Surrogate-model predictions for known or invented materials (not calculations)

According to ML-r2SCAN+rVV10 shifted to the HSE06 gap, Mg₅Sb₂OS in P4/mmm has an ideal solar conversion efficiency of a 0.5 micron thick PV cell without phonon-assisted absorption of 12.2 %.